Estimates, from a fitted model

Columns: ML-estimated fundamental gap [eV]; ML-estimated shear modulus [GPa]; ML-estimated formation enthalpy [eV/atom]; ML-estimated Debye temperature [kelvin]; ML-estimated bulk modulus K [GPa]
In2Mg2Se2S3 (P-3m1, no. 164) 2.47 19.4 -1.15 234 40.9
Sb2Se2.2S0.8 1.25 14.8 -0.26 183 28.9
Sb0.54Bi0.46SeI 1.44 11.1 -0.32 133 22.7
BaCu2GeTe0.04Se3.96 1.87 22.8 -0.84 232 47.9
SbAuS4 1.37 13.7 -0.12 180 22.0
GaInSrSe4 2.57 18.9 -1.19 208 33.0
AlCo2P3O12 (P63/m, no. 176) 3.27 52 -2.32 560 74
Zn0.19Mn2.81O4 2.28 56 -2.03 493 172